# Predictions of a model fitted to DFT for materials that may not exist (not calculations)

ML-r2SCAN meta-GGA run on gallium in silver at 900 K finished: intergranular segregation free energy = -0.2 eV
ML-r2SCAN meta-GGA run on Pd13Ge2 in P-1 finished: incompressibility = 169 GPa